Neural-network predictions (not simulated directly):

[ML-r2SCAN meta-GGA] intermetallic Fe3Rh(001) slab (space group Cmme): surface energy σ = 2.43 J m-2
[ML-r2SCAN meta-GGA] Sc4Au5Al (space group P-31m), (10-11) surface: surface energy σ = 1.29 J m-2